Machine-learning estimates, not calculations

ML-predicted r²SCAN+rVV10 gives the cubic MgPd(111)/cubic ScPt₃(100) interface a work of separation of 3.4 J/m².
ML-predicted r²SCAN+rVV10 gives the cubic PtAl(100)/trigonal CaZn₂P₂(0001) interface (remark: this method failed a lab check: work of separation) a work of separation of 1.62 J/m².